Q: What does ML-r2SCAN+SOC give for C32H28N2O6Ge2 (space group No. 2)?
A: The SOC-induced conduction-band spin splitting is 0.0 meV.

Task: estimate the ML-DFT-HSE06 result for the (110) facet of SrMgUO5 (space group No. 15) (from the bulk band edges).
Answer: EA 2.89 eV

Q: What does ML-DFT-r2SCAN give for TiV3Ga2C2 (space group P3m1)?
A: The elastic modulus c11 is 342 GPa.

Q: What does ML-DFT-r2SCAN give for Pt4AgB (space group C2/c)?
A: The luminous transmittance of a 10 nm thick film is 27.6 %.

Task: estimate the ML-r2SCAN with HSE06's shift result for glassy Sn–Zn–Ga–O (22.8 at.% Sn, 9.3 at.% Zn, 5.2 at.% Ga and 62.7 at.% O) (remark: a learned potential made the glass; this method failed a lab check).
Answer: n(633 nm) 2.052

Q: What does ML-DFT-r2SCAN give for NaTlMo2O8 (space group No. 164)?
A: The effective mass of electrons in the (001) plane is 3.1 m_0.

Task: estimate the ML-DFT-r2SCAN result for Ba6Y2Al4O15 (space group No. 13).
Answer: electron effective mass for density of states calculations 0.67 m_0

Task: estimate the ML-DFT-r2SCAN result for CaRh4Zn2Ge (space group No. 166).
Answer: interband ε2 at 5 eV 6.15